Estimated by a model fitted to DFT

Si2N2O [Cmc21], single Zn atom replacing Si and Ca at a site normally held by Si on neighbouring sites / ML-estimated HSE06 / binding energy of the complex formed via Ca_Si(0) + Zn_Si(0) → Ca_Si–Zn_Si(0): 1.57 eV
monoclinic HfO2, N substituting for O next to N substituting for O / ML-HSE06 / binding energy (positive if they attract) (N_O(+2) + N_O(+4) → N_O–N_O(+6)): 1.37 eV